ML-r2SCAN with HSE06 band edges gives Cl on S's site in Rb2Ag4S3 (C2/m) (remark: further charges may be stable) a (1+/0) defect level above the top of the valence band of 0.9 eV.
ML-HSE gives interstitial H (H(i)) in BeO (P63mc) (remark: further charges may be stable) a (1+/0) defect level above the top of the valence band of 5.4 eV.
ML-r2SCAN with HSE06 band edges predicts that C on the Si site (C(Si)) in BaSi2 (Pnma) (remark: further charges may be stable) has a (1+/0) defect level above the top of the valence band of 0.2 eV.
ML-HSE gives a missing Ga atom (V(Ga)) in AgCd2GaS4 (I-42m) (remark: further charges may be stable) a (1+/0) defect level above the top of the valence band of 0.9 eV.
ML-r2SCAN with HSE06 band edges gives Be on the Sn site (Be(Sn)) in CaSnSr (Pnma) (remark: further charges may be stable) a (1+/0) defect level above the top of the valence band of 0.1 eV.
ML-r2SCAN with HSE06 band edges gives Sr on the K site (Sr(K)) in K2O4U (I4/mmm) (remark: further charges may be stable) a (1+/0) defect level above the top of the valence band of 2.9 eV.
ML-r2SCAN with HSE06 band edges gives Sb on Ge's site in GeSi7 (P-43m) (remark: further charges may be stable) a (1+/0) defect level above the top of the valence band of 0.9 eV.
ML-HSE gives S vacancy in Al4SnS7 (Pmn21) (remark: further charges may be stable) a (1+/0) defect level above the top of the valence band of 1.5 eV.